Q: What does ML-r²SCAN give for P as a dilute alloying solute in fcc Rh?
A: The ΔH_sol (elemental solute reference) is -0.6 eV.